# Properties predicted by machine learning for known or invented materials

[ML-DFT (r2SCAN)] TiNbMn2 [No. 225]: plasma energy = 5.60 eV
[ML-DFT (r2SCAN)] a-La22.3Mg18.4Nb2.1O57.2 (remark: a learned potential made the glass): static dielectric constant = 21.1